{"formula": "cadmium gallium mercury telluride Cd2Ga6HgTe12", "sg": "P-1, #2", "case": "at 300 K", "xc": "ML-r²SCAN+rVV10", "isotopically pure lattice thermal conductivity [W/(m K)]": 1.15}
{"formula": "InAsO4", "sg": "I41/a", "case": "at 300 K", "xc": "ML-r2SCAN meta-GGA", "isotopically pure lattice thermal conductivity [W/(m K)]": 5.0}
{"formula": "K4ZnBi2", "sg": "C2221", "case": "at 300 K", "xc": "ML-r²SCAN+rVV10", "isotopically pure lattice thermal conductivity [W/(m K)]": 0.52}
{"formula": "β-lithium boron nitride", "case": "at 300 K", "xc": "ML-r2SCAN meta-GGA", "isotopically pure lattice thermal conductivity [W/(m K)]": 3.3}